Within ML-r2SCANh, monoclinic Ca2SmTaO6 in #14 (remark: without LO-TO splitting) is found to have an ω_max(Γ) of 800 cm-1.
orthorhombic NaBaBrCl4 in #62 was studied in ML-HSEsol (remark: without LO-TO splitting), where its ω_max(Γ) equals 280 cm-1.
Within ML-r²SCAN, monoclinic Sr6BeCu3At3O6F2 in #6 (remark: without LO-TO splitting) is found to have an ω_max(Γ) of 929 cm-1.
Within ML-r²SCAN, tetragonal V4Co5Tm5 in #82 (remark: without LO-TO splitting) is found to have an ω_max(Γ) of 299 cm-1.
Ra3B6O11F2 in P21 was studied in ML-r²SCAN (remark: without LO-TO splitting), where its ω_max(Γ) equals 1435 cm-1.
monoclinic Al4Si3Sn5Ge6Te2 in #15 was studied in ML-r²SCAN (remark: without LO-TO splitting), where its ω_max(Γ) equals 419 cm-1.
tetragonal Na9Er4Sb3Ir2Se6S12 in #129 was studied in ML-r²SCAN (remark: without LO-TO splitting), where its ω_max(Γ) equals 359 cm-1.
Within ML-r²SCAN, hexagonal baria in #194 (remark: without LO-TO splitting) is found to have an ω_max(Γ) of 328 cm-1.